A machine-learned model estimated all of the following values to approximate the stated functional; they are not calculations or measurements. Some random noise has been added.

For In on Zn's site next to Zr on Zn's site in zinc-blende ZnSe (F-43m), the binding energy (positive if they attract) (between neutral defects) at the surrogate HSE level of theory is 0.5 eV.
In the surrogate HSE description of a defect pair of a Mn substitutional on Si and a Te substitutional on C in 3C-silicon carbide, the binding energy of the complex for neutral defects (> 0 is attractive) is 3.0 eV.
The surrogate HSE value of the complex binding energy (energy released on pairing) for neutral pair from neutral constituents for Na at the Zn position neighboring Pt at the Zn position in B4 ZnO is 2.5 eV.
The complex binding energy (> 0 is attractive) for neutral pair from neutral constituents for As incorporated on the S sublattice next to the Cr interstitial (As_{S}–Crᵢ) in 2H-WS₂ (P6₃/mmc, #194), according to surrogate HSE, is about 1.32 eV.
System: the complex formed by Ag at an interstitial site and O incorporated on the S sublattice in 2H-WS$_2$ (P6$_3$/mmc, #194); functional: surrogate HSE; pairing energy (neutral defects, energy cost of separating the pair): 0.71 eV.
Q: What is the surrogate HSE association energy for neutral defects (positive if bound) for Li on Ce's site next to interstitial Na in ceria (CeO2) (Fm-3m)? A: 4.2 eV.
In surrogate HSE, the E_bind for neutral pair from neutral constituents (> 0 is attractive) associated with a vacancy of Ga next to Ru on Ga's site in wurtzite GaN (P63mc) is 1.39 eV.
Estimated binding energy (positive if they attract) (between neutral defects) for Nb on Ga's site next to interstitial H in zinc-blende GaAs (F-43m) (surrogate HSE): 1.72 eV.
At the surrogate HSE level, the Eb (positive if bound) for neutral pair from neutral constituents for a defect pair of Si substituting for N and Si substituting for N (Si_N–Si_N) in hexagonal boron nitride is about 1.79 eV.
We report the surrogate HSE binding energy (positive if they attract) (between neutral defects) for interstitial Cr next to interstitial Zr in 3C-SiC (F-43m) as about 3.13 eV.
What does surrogate HSE give for the binding energy (positive if they attract) (between neutral defects) of Mnᵢ-H_Te in CdTe? about 1.9 eV.
With the surrogate HSE functional, the binding energy (energy released when two neutral defects form a neutral pair) for monolayer MoSe2 with substitutional S on the Se site sitting right next to a single N adatom works out to about -0.2 eV.
Using surrogate HSE, we find that the binding energy (positive if they attract) (between neutral defects) for Ge on C's site next to Pt on C's site in C (Fd-3m) is -1.0 eV.
Q: What is the surrogate HSE binding energy Eb (neutral pair from neutral constituents, energy released on pairing) for a vacancy of O next to interstitial S in rhombohedral LaAlO3 (R-3c)? A: 8.81 eV.
With the surrogate HSE functional, the binding energy E$_b$ (positive means attraction) for neutral defects for Cu at an interstitial site paired with Hf at an interstitial site in 2H-tungsten(IV) sulfide (P6$_3$/mmc) works out to 0.47 eV.
The surrogate HSE binding energy (positive if they attract) (between neutral defects) for a vacancy of Y next to interstitial B in cubic Y2O3 (Ia-3) is 9.3 eV.
